Surrogate-model predictions

[ML-predicted r2SCAN+rVV10] La(001)–Ta-terminated CuAl2-structured Ta2B(001) interface (remark: this method has passed no lab check, and failed one on pairs that react): ideal work of separation = 2.5 J m-2
[ML-predicted r2SCAN+rVV10] MnAl(001)/AlInN2(010) [wurtzite (10-10)] (remark: this method failed a lab check: work of separation): ideal work of separation = 2.7 J m-2
[ML-predicted r2SCAN+rVV10] ThRh3(111)/Pd4S(100): ideal work of separation = 3.6 J m-2
[ML-predicted r2SCAN+rVV10] Ca(001)–MnP-structured PtSi(111) interface (remark: this method has passed no lab check, and failed one on pairs that react): ideal work of separation = 2.3 J m-2
[ML-predicted r2SCAN+rVV10] NiAl(110)/PdSb2(110): ideal work of separation = 1.9 J m-2
[ML-predicted r2SCAN+rVV10] Ni3Ge(110)/Pb(111): ideal work of separation = 2.8 J m-2
[ML-predicted r2SCAN+rVV10] Nb3Ge(100)/ScGe2(010): ideal work of separation = 3.5 J m-2
[ML-predicted r2SCAN+rVV10] SiO2(101) [I-42d]/ZnGeO3(0001): ideal work of separation = 0.9 J m-2
[ML-predicted r2SCAN+rVV10] Nb5Te4(100)/Cs2SnCl6(110) (remark: this method failed a lab check: work of separation): ideal work of separation = 0.4 J m-2
[ML-predicted r2SCAN+rVV10] TmMg(100)/Au(111): ideal work of separation = 3.5 J m-2
[ML-predicted r2SCAN+rVV10] Li3NbO4(100)/Ag3PO4(100): ideal work of separation = 0.8 J m-2
[ML-predicted r2SCAN+rVV10] DyCl3(001)/Cu3AsS4(010): ideal work of separation = 0.3 J m-2
[ML-predicted r2SCAN+rVV10] Nb3B2(110)/V2C(010): ideal work of separation = 4.8 J m-2
[ML-predicted r2SCAN+rVV10] YIr2(111)/TiRu(110): ideal work of separation = 3.8 J m-2
[ML-predicted r2SCAN+rVV10] In(110)/WC(11-20): ideal work of separation = 2.4 J m-2
[ML-predicted r2SCAN+rVV10] Ir(110)/Cu2SiSe3(010) (remark: this method failed a lab check: work of separation): ideal work of separation = 3.1 J m-2
[ML-predicted r2SCAN+rVV10] CaZn2As2(0001)/cubic ZrO2(111): ideal work of separation = 0.6 J m-2
[ML-predicted r2SCAN+rVV10] Pa-3 CuS2(110) on Fm-3m Cs2ZrCl6(110) (remark: this method failed a lab check: work of separation): ideal work of separation = 0.2 J m-2
[ML-predicted r2SCAN+rVV10] ZrSi(010)/KN3(001) (remark: this method failed a lab check: work of separation): ideal work of separation = 0.8 J m-2
[ML-predicted r2SCAN+rVV10] V3B4(001)/PtSi(100): ideal work of separation = 4.1 J m-2
[ML-predicted r2SCAN+rVV10] Pd(111)–B-terminated CuAl2-structured W2B(001) interface (remark: this method has passed no lab check, and failed one on pairs that react): ideal work of separation = 4.3 J m-2
[ML-predicted r2SCAN+rVV10] VIr3(110)/CaAg(001): ideal work of separation = 3.3 J m-2
[ML-predicted r2SCAN+rVV10] Ag2SiS3(10-1)/hexagonal BN(0001): ideal work of separation = 0.2 J m-2
[ML-predicted r2SCAN+rVV10] Ag(001)–fluorite-structured CeO2(111) interface (remark: this method failed a lab check: a work of adhesion's change between two substrates): ideal work of separation = 0.9 J m-2